Within an ML model of a dielectric-dependent hybrid+SOC, the β-Al0.25In0.5Ga1.25O3/β-Al1.25In0.25Ga0.5O3 interface, pseudomorphic on β-AlIn0.25Ga0.75O3(010) (remark: this method failed a lab check) is found to have a conduction band offset of β-Al1.25In0.25Ga0.5O3 with respect to β-Al0.25In0.5Ga1.25O3 of 1.09 eV.

Within an ML model of a dielectric-dependent hybrid+SOC, the BaZrO3/Pb0.5Sr0.5HfO3 interface, pseudomorphic on BaZr0.75Sn0.25O3(001) (remark: this method failed a lab check) is found to have a conduction band offset of Sr0.5Pb0.5HfO3 with respect to BaZrO3 of 0.14 eV.